ML-r²SCAN+rVV10 predicts that Ge14H18Cl2CdN2 (space group P-4b2, #117) has an estimated volumetric deformation potential of the energy gap of 0.6 eV. ML-r²SCAN+U gives CaCo2Ge4O12 (space group C2, #5) an estimated volumetric deformation potential of the energy gap of -1.2 eV. ML-DFT-r2SCAN predicts that BaP7 (space group P21/c, #14) has an estimated volumetric deformation potential of the energy gap of 1.4 eV. ML-r²SCAN+U gives Cu2AlLaO4 (space group P-3m1, #164) an estimated volumetric deformation potential of the energy gap of -1.6 eV. ML-r²SCAN+rVV10 predicts that CsSCl3 (space group R3m, #160) has an estimated volumetric deformation potential of the energy gap of 1.6 eV. ML-r²SCAN+U predicts that SrCCrSnO6 (space group Pc, #7) has an estimated volumetric deformation potential of the energy gap of 1.3 eV. ML-r²SCAN+U predicts that Mn4O7 (space group P-1, #2) has an estimated volumetric deformation potential of the energy gap of 0.8 eV. ML-DFT-r2SCAN predicts that CaSn(TaO4)2 (space group C2/m) has an estimated volumetric deformation potential of the energy gap of -2.7 eV. ML-DFT-r2SCAN predicts that Ca2Co2HfS5 (space group C2/m, #12) has an estimated volumetric deformation potential of the energy gap of 2.0 eV. ML-DFT-r2SCAN gives Ba2RaMg4V4O17 (space group R-3, #148) an estimated volumetric deformation potential of the energy gap of -0.8 eV. ML-r²SCAN+rVV10 gives Zn14H26Cu2N4O10 (space group P-1, #2) an estimated volumetric deformation potential of the energy gap of -0.1 eV. ML-DFT-r2SCAN predicts that FrCsNaAsO4 (space group C2/c, #15) has an estimated volumetric deformation potential of the energy gap of -4.5 eV. ML-r²SCAN+U gives Zn2ScWO6 (space group C2/m, #12) an estimated volumetric deformation potential of the energy gap of 0.8 eV. ML-DFT-r2SCAN gives BaSi2C2O8 (space group Pnma, #62) an estimated volumetric deformation potential of the energy gap of 0.2 eV. ML-DFT-r2SCAN predicts that LN (space group P213, #198) has an estimated volumetric deformation potential of the energy gap of -1.4 eV. ML-DFT-r2SCAN predicts that sodium chlorate (space group Pnma, #62) has an estimated volumetric deformation potential of the energy gap of 0.1 eV. ML-DFT-r2SCAN gives BaGa2P2O7 (space group R32, #155) an estimated volumetric deformation potential of the energy gap of -2.3 eV. ML-DFT-r2SCAN gives AlB5P3N3 (space group R3m, #160) an estimated volumetric deformation potential of the energy gap of 0.6 eV. ML-r²SCAN+rVV10 predicts that Li3SrCuTe3 (space group R3m) has an estimated volumetric deformation potential of the energy gap of 0.9 eV. ML-DFT-r2SCAN predicts that BaTa2O3(NbO4)2 (space group R-3m, #166) has an estimated volumetric deformation potential of the energy gap of -3.1 eV. ML-DFT-r2SCAN predicts that NaZn2ScO4 (space group R-3m, #166) has an estimated volumetric deformation potential of the energy gap of -3.3 eV. ML-DFT-r2SCAN predicts that BaAl4V2O12 (space group Cm, #8) has an estimated volumetric deformation potential of the energy gap of -1.0 eV. ML-DFT-r2SCAN gives Ba2Y2O5 (space group Ima2, #46) an estimated volumetric deformation potential of the energy gap of -0.1 eV.